Neural-network predictions for possibly hypothetical materials

CsTa2PS10 in Pc
functional: ML-HSEsol
ε_inf: 4.82

a-Nb0.7Hf0.3O2.35/4H-SiC
functional: ML-r²SCAN with hybrid band edges
remark: a learned potential made the glass; this method failed a lab check
CBM of Nb0.7Hf0.3O2.35 relative to 4H-SiC: -0.09 eV

amorphous C64Te29Mg7 oxynitride with 30% N
functional: ML-r²SCAN+rVV10
remark: a learned potential made the glass
mass density ρ_m: 4.12 g cm⁻³

Sr2AgSbSe4 in P2/m, No. 10
functional: ML-r²SCAN+rVV10
m_h: 0.61 m₀